Zn3W gate on amorphous hafnium oxide | ML-DFT (r2SCAN) (remark: a learned potential made the glass) | unrelaxed W_sep: 1.08 J m⁻²